{"compound": "amorphous In48Sn29Ga23 oxide", "method": "ML-r²SCAN+rVV10", "remark": "a learned potential made the glass", "average number of nearest neighbors per cation": 5.50}
{"compound": "amorphous Al0.76Ta0.16La0.08O1.66", "method": "ML-r²SCAN+rVV10", "remark": "a learned potential made the glass", "average number of nearest neighbors per cation": 5.02}
{"compound": "amorphous Si0.62La0.19B0.19O1.81", "method": "ML-r²SCAN+rVV10", "remark": "a learned potential made the glass", "average number of nearest neighbors per cation": 4.34}
{"compound": "amorphous Ti0.68Si0.32Ox", "method": "ML-r²SCAN+rVV10", "remark": "a learned potential made the glass", "average number of nearest neighbors per cation": 4.86}
{"compound": "amorphous Ba0.37B0.34Hf0.29O1.46", "method": "ML-r²SCAN+rVV10", "remark": "a learned potential made the glass", "average number of nearest neighbors per cation": 5.61}
{"compound": "amorphous Ta0.85Si0.09Ga0.06O2.4", "method": "ML-r²SCAN+rVV10", "remark": "a learned potential made the glass", "average number of nearest neighbors per cation": 5.35}
{"compound": "amorphous Ge58Si42 oxynitride with 20% N", "method": "ML-r²SCAN+rVV10", "remark": "a learned potential made the glass", "average number of nearest neighbors per cation": 4.07}
{"compound": "amorphous Hf0.64Si0.22Ta0.09Ti0.05O2.04", "method": "ML-r²SCAN+rVV10", "remark": "a learned potential made the glass", "average number of nearest neighbors per cation": 5.69}
{"compound": "amorphous Te0.85Ti0.15Ox", "method": "ML-r²SCAN+rVV10", "remark": "a learned potential made the glass", "average number of nearest neighbors per cation": 4.27}
{"compound": "amorphous Sn0.81Si0.11Ga0.08O1.96", "method": "ML-r²SCAN+rVV10", "remark": "a learned potential made the glass", "average number of nearest neighbors per cation": 5.59}
{"compound": "amorphous B0.71Ge0.17Hf0.12O1.65", "method": "ML-r²SCAN+rVV10", "remark": "a learned potential made the glass", "average number of nearest neighbors per cation": 3.63}
{"compound": "amorphous Sn0.67W0.23Zn0.1O2.13", "method": "ML-r²SCAN+rVV10", "remark": "a learned potential made the glass", "average number of nearest neighbors per cation": 5.57}
{"compound": "amorphous Mg0.37Al0.31B0.21Sc0.11O1.32", "method": "ML-r²SCAN+rVV10", "remark": "a learned potential made the glass", "average number of nearest neighbors per cation": 4.48}
{"compound": "amorphous silicon aluminum zirconium oxynitride (Si0.71Al0.24Zr0.05O1.166N0.476)", "method": "ML-r²SCAN+rVV10", "remark": "a learned potential made the glass", "average number of nearest neighbors per cation": 4.15}
{"compound": "amorphous hafnium aluminum lanthanum oxynitride (Hf0.71Al0.16La0.13O1.237N0.412)", "method": "ML-r²SCAN+rVV10", "remark": "a learned potential made the glass", "average number of nearest neighbors per cation": 5.90}
{"compound": "amorphous Al27Sr26Zr24Si23 oxynitride with 44% N", "method": "ML-r²SCAN+rVV10", "remark": "a learned potential made the glass", "average number of nearest neighbors per cation": 5.08}
{"compound": "amorphous Y0.46Ti0.27Si0.27O1.77", "method": "ML-r²SCAN+rVV10", "remark": "a learned potential made the glass", "average number of nearest neighbors per cation": 5.68}
{"compound": "amorphous In74Ge18Se8 oxide", "method": "ML-r²SCAN+rVV10", "remark": "a learned potential made the glass", "average number of nearest neighbors per cation": 5.39}
{"compound": "amorphous La0.57Al0.43Ox", "method": "ML-r²SCAN+rVV10", "remark": "a learned potential made the glass", "average number of nearest neighbors per cation": 5.67}
{"compound": "amorphous Ti0.53Al0.29Ta0.18O1.95", "method": "ML-r²SCAN+rVV10", "remark": "a learned potential made the glass", "average number of nearest neighbors per cation": 5.35}
{"compound": "amorphous Te0.55Ge0.29Ti0.16Ox", "method": "ML-r²SCAN+rVV10", "remark": "a learned potential made the glass", "average number of nearest neighbors per cation": 4.32}
{"compound": "amorphous Hf0.55Pb0.25La0.2O1.65", "method": "ML-r²SCAN+rVV10", "remark": "a learned potential made the glass", "average number of nearest neighbors per cation": 5.88}
{"compound": "amorphous Hf0.91Mg0.09O1.91", "method": "ML-r²SCAN+rVV10", "remark": "a learned potential made the glass", "average number of nearest neighbors per cation": 6.30}
{"compound": "amorphous tellurium silicon boron oxynitride (Te0.71Si0.22B0.07O0.786N0.786)", "method": "ML-r²SCAN+rVV10", "remark": "a learned potential made the glass", "average number of nearest neighbors per cation": 4.23}
{"compound": "amorphous Ta0.58Ti0.21W0.14Zn0.07O2.36", "method": "ML-r²SCAN+rVV10", "remark": "a learned potential made the glass", "average number of nearest neighbors per cation": 5.46}
{"compound": "amorphous strontium aluminum zinc oxynitride (Sr0.91Al0.06Zn0.03O0.775N0.17)", "method": "ML-r²SCAN+rVV10", "remark": "a learned potential made the glass", "average number of nearest neighbors per cation": 5.18}
{"compound": "amorphous magnesium boron silicon oxynitride (Mg0.51B0.28Si0.21O1.085N0.177)", "method": "ML-r²SCAN+rVV10", "remark": "a learned potential made the glass", "average number of nearest neighbors per cation": 4.17}
{"compound": "Si0.64Ti0.36O0.44N1.04 glass", "method": "ML-r²SCAN+rVV10", "remark": "a learned potential made the glass", "average number of nearest neighbors per cation": 4.39}
{"compound": "amorphous hafnium lutetium oxynitride (Hf0.68Lu0.32O1.528N0.208)", "method": "ML-r²SCAN+rVV10", "remark": "a learned potential made the glass", "average number of nearest neighbors per cation": 6.15}
{"compound": "amorphous Ge0.58B0.27Ti0.15O1.86", "method": "ML-r²SCAN+rVV10", "remark": "a learned potential made the glass", "average number of nearest neighbors per cation": 3.86}
{"compound": "amorphous Fe40In27Ta24Zn9 oxide", "method": "ML-r²SCAN+rVV10", "remark": "a learned potential made the glass", "average number of nearest neighbors per cation": 5.34}
{"compound": "amorphous Si0.63Zn0.16Ti0.16Al0.05O1.81", "method": "ML-r²SCAN+rVV10", "remark": "a learned potential made the glass", "average number of nearest neighbors per cation": 4.12}